Within ML-DFT-PBEsol, Hf12Sc8Ga4Se5N5 (C2/m) is found to have a bulk modulus of 133 GPa.